# Surrogate-model predictions for known or invented materials (not calculations)

## non-crystalline (GeO2)0.69(BaO)0.31
ML-r²SCAN+rVV10 results
remark: a learned potential made the glass
density: 4.67 g/cm3

## non-crystalline Zr0.51B0.49O0.841N0.609
ML-r²SCAN+rVV10 results
remark: a learned potential made the glass
density: 4.29 g/cm3

## amorphous Cu47Si39Ca14 oxide
ML-r²SCAN+rVV10 results
remark: a learned potential made the glass
density: 3.62 g/cm3

## amorphous Sb93Al7 oxide
ML-r²SCAN+rVV10 results
remark: a learned potential made the glass
density: 5.58 g/cm3